Within ML-r²SCAN, LiMg₂Ni (111) (#225) is found to have a γ_surf of 0.92 J/m^2.
Within ML-r2SCAN with HSE06 band edges, NiGa on Si(001) (remark: this method failed a lab check) is found to have an electron Schottky barrier of 0.54 eV.
Within ML-r2SCAN+U, Cd₃HfO₁₂Sb₂Zr (#14) is found to have an estimated band gap E_g of 2.81 eV.
Ni₂O₄Si spinel was studied in ML-r²SCAN, where its mean κ_lat at 300 K with no phonon–isotope scattering (r2SCAN phonon BTE) equals 31.9 W m⁻¹ K⁻¹.